Surrogate-model predictions

ML-r2SCAN+rVV10 run on Pb(001) on La2SiO5(100) (X1 oxyorthosilicate structure) (remark: this method failed a lab check: a work of adhesion's change between two substrates) finished: W_sep = 0.57 J m-2
ML-r2SCAN+rVV10 run on pentatantalum trisilicide (101) (I4/mcm) on NbPd3(112) (I4/mmm) finished: W_sep = 4.21 J m-2